# Output of a DFT surrogate for real and hypothetical materials (not calculations)

Mg2Zr6PdRh7 (0001) surface (#166) | ML-r²SCAN | work function Φ: 3.8 eV
AgAlS2(101) (I-42d) deposited on PrOBr(001) (P4/nmm) | ML-r2SCAN+rVV10 with HSE06 band edges (remark: 4f levels left out) | valence band offset of AgAlS2 with respect to PrOBr: 1.4 eV
Li2PbSiO4 (#121) | ML-r2SCAN, quasi-harmonic to first order | r2SCAN-calculated average linear thermal expansivity at room temperature: 14 ×10⁻⁶ K⁻¹
crystalline C3Ir deposited on a-HfO2, with 2 interfacial O atoms per nm² | ML-r²SCAN (remark: a learned potential made the glass) | work of adhesion W_ad for rigid separation: 2.7 J/m2
In2Ge3Pb2O7 (Cmc21) | ML-r²SCAN | r2SCAN-calculated ε_inf: 6.0
Gd7O12 (#148) | ML-r²SCAN | unscreened plasma frequency: 1.0 eV
Ca23ZnZr4O32 (#38) | ML-r2SCAN0 | formation energy: -3.3 eV per atom
AgSc4Sn3 (C2/m) | ML-r²SCAN | shear modulus of elasticity: 38 GPa
PtSn2(111) (Fm-3m)/CaMnO3(010) (Pnma) Schottky contact | ML-r2SCAN+rVV10 with HSE06 band edges (remark: this method failed a lab check) | electron injection barrier: -0.1 eV
Fe3Ni3B2 (P21), (001) surface | ML-r²SCAN | work function Φ: 4.7 eV
YNiSb (#216), Pd(Sb) defect | ML-HSE (remark: further charges may be stable) | (0/1-) acceptor level above the valence band: 0.2 eV
amorphous Si0.65Al0.35O1.54N0.19 | ML-r²SCAN (remark: a learned potential made the glass) | estimated bandgap energy with band tails included: 4.0 eV
CaPt2 (311) surface (#227) | ML-r²SCAN | surface energy per unit area: 1.4 J/m2
Fm-3m Co2MnSi(110) on Fddd InOF(011) | ML-r2SCAN+rVV10 with HSE06 band edges (remark: this method failed a lab check) | electron injection barrier: -0.1 eV
C12H22CoO6 (#2) | ML-HSE | estimated E_gap: 4.1 eV
Pt2O5 (11-1) surface (#15) | ML-r²SCAN | ΔE_ads(OH) at the r²SCAN level: 0.9 eV
Ba3LaY2Si12N21 (#186) | ML-HSE | estimated E_gap: 4.2 eV
Hf3Ni3Pd2 (I-4) | ML-r²SCAN | shear modulus of elasticity: 46 GPa
MgSe/InxAl1−xAs (x = 0.8125) heterojunction, pseudomorphic on In0.625Al0.375As(001) | ML-HSE06 with spin–orbit coupling (remark: this method failed a lab check) | conduction band offset of In0.8125Al0.1875As with respect to MgSe: -0.9 eV
LiCuF3 (001) surface (#14), from the bulk band edges | ML-r²SCAN | IP: 6.5 eV
Ba3Al16Sn2Pt14 (#229) | ML-r²SCAN | average linear thermal expansivity at room temperature: 10 ×10⁻⁶ K⁻¹
MgSiN2(100) (Pna2_1)/Ni3Sn4(001) (C2/m) | ML-r2SCAN+rVV10 (remark: this method failed a lab check) | interface separation energy: 1.8 J/m2
SrNiRu2O8 (010) surface (#12) | ML-r2SCAN+U | IP: 6.0 eV
Na2Zn(SeO3)2·2H2O (#2) | ML-r2SCAN+rVV10 | effective mass of electrons: 2.2 m₀